## tetragonal BaLu<sub>2</sub>Se<sub>4</sub> (I-42d)
ML-DFT-r2SCAN results
E<sub>form</sub>: -2.12 eV per atom

## amorphous Nb<sub>30.6</sub>B<sub>1.6</sub>O<sub>45.4</sub>N<sub>22.4</sub>
ML-r2SCAN with HSE06's shift results
remark: a learned potential made the glass; this method failed a lab check
estimated band gap energy by the Tauc method: 3.12 eV

## amorphous gallium-antimony-selenium (15 at.% Ga, 25 at.% Sb and 60 at.% Se)
an ML model of a learned potential results
dens.: 5.06 g/cm3

## rhombohedral C<sub>3</sub>H<sub>3</sub>MnNaO<sub>6</sub> (R-3)
ML-r2SCAN+U results
bulk modulus B<sub>0</sub>: 30.9 GPa

## film of SrVO<sub>3</sub> on GaN(10-10)
ML-DFT-r2SCAN results
interface energy: 0.68 J/m²

## a-SiO₂-TiO₂-Ga₂O₃ (29.3 mol% TiO₂ and 4.7 mol% Ga₂O₃, balance SiO₂)
ML-r2SCAN with HSE06's shift results
remark: a learned potential made the glass; this method failed a lab check
estimated band gap energy by the Tauc method: 4.72 eV

## monoclinic FeO<sub>6</sub>RhSr<sub>2</sub>(10-2) (P2<sub>1</sub>/c)
ML-DFT-r2SCAN results
work function φ: 4.29 eV

## amorphous Ti<sub>24.1</sub>Bi<sub>5.5</sub>Al<sub>2.7</sub>Ta<sub>2.1</sub>O<sub>65.6</sub>
ML-r2SCAN+rVV10 results
remark: a learned potential made the glass
per-atom formation energy: -3.02 eV per atom

## amorphous silicon-antimony-selenium (32 at.% Si, 45 at.% Sb and 23 at.% Se)
ML-r2SCAN+rVV10 results
remark: a learned potential made the glass
dens.: 4.66 g/cm3

## monolayer BiOI on Ti3C2Cl2
ML-r2SCAN+rVV10 with HSE06 band edges results
remark: this method failed a lab check
Φ<sub>Bn</sub>: -0.11 eV

## monolayer InSe on RuAl(110)
ML-r2SCAN+rVV10 results
work per unit area to rigidly separate the interface: 2.50 J/m²

## tetragonal NiO<sub>10</sub>Se<sub>4</sub>Te (P4/m)
ML-PBEsol+U results
static relative permittivity: 10.4

## SrCaIrAl (R3m), Ir and Al on each other's sites, charge: 0
ML-DFT-r2SCAN results
antisite pair formation energy (nearby sites): 1.67 eV

## film of Zr<sub>3</sub>Fe on SiGe(001)
ML-DFT-r2SCAN results
interface energy: -0.71 J/m²

## amorphous Al<sub>2</sub>O<sub>3</sub> with a crystalline PtSi metal gate, with 4.5 interfacial O atoms per nm²
ML-DFT-r2SCAN results
remark: a learned potential made the glass
unrelaxed W<sub>ad</sub>: 2.72 J/m²

## Ru(Rh) alloy at 550 K
ML-DFT-r2SCAN results
ΔG<sub>seg</sub> at grain boundaries: -0.19 eV

## tetragonal Ru<sub>2</sub>Si<sub>2</sub>Tm(001) (I4/mmm)
ML-DFT-r2SCAN results
work function φ: 2.62 eV

## In2Ni2SnP2Se (I-42d)
ML-DFT-r2SCAN results
shear modulus G: 32.5 GPa

## rhombohedral Cu<sub>4</sub>La<sub>3</sub>P<sub>2</sub>S<sub>2</sub> (R3m)
ML-DFT-r2SCAN results
bulk modulus B<sub>0</sub>: 92 GPa

## amorphous Hf70Ge30 oxide
ML-r2SCAN+rVV10 results
remark: a learned potential made the glass
Young's modulus (Y): 122 GPa

## cubic BaBr<sub>2</sub> (barium bromide) (Fm-3m), sulfur atom occupying a bromine lattice site
ML-DFT-HSE06 results
remark: further charges may be stable
charge-state transition level (1-/0) referenced to the VBM: 2.12 eV

## PbTe(100) grown on BaMg<sub>2</sub>Sb<sub>2</sub>(0001)
ML-r2SCAN+rVV10 results
remark: this method failed a lab check
work of separation: 0.65 J/m²

## crystalline SiTa on amorphous HfO2
ML-DFT-r2SCAN results
remark: a learned potential made the glass; this method failed a lab check
eWF: 3.93 eV

## monoclinic RuP<sub>2</sub> (ruthenium diphosphide) (P2<sub>1</sub>/c), nitrogen atom occupying a phosphorus lattice site
ML-DFT-HSE06 results
remark: further charges may be stable
charge-state transition level (0/1+) referenced to the VBM: 0.35 eV

## orthorhombic CoTeY<sub>4</sub>(110) (Pnma)
ML-DFT-r2SCAN results
work function φ: 3.15 eV

## ScIrH3 (Cmcm)
ML-DFT-r2SCAN results
resistivity ρ at 300 K: 21.2 uOhm cm

## rhombohedral BrClFNp (R3m)
ML-r2SCAN and r2SCAN+rVV10 results
static relative permittivity: 9.2

## InVO4 (P2/c), Si on V's site
ML-r2SCAN with HSE06 band edges results
remark: further charges may be stable
charge-state transition level (1-/0) referenced to the VBM: 0.96 eV

## NiSn(SO4)2 (C2/m)
ML-r2SCAN+U results
E<sub>form</sub>: -1.51 eV per atom

## film of ScH<sub>2</sub> on Si(001)
ML-DFT-r2SCAN results
interface energy: 0.70 J/m²

## RbF(100) grown on Ru(0001)
ML-r2SCAN+rVV10 results
remark: this method failed a lab check
work of separation: 0.55 J/m²

## orthorhombic CaSe<sub>3</sub>Te(011) (Pnma), from the bulk band edges
ML-r2SCAN+rVV10 results
VBM depth below vacuum: 5.25 eV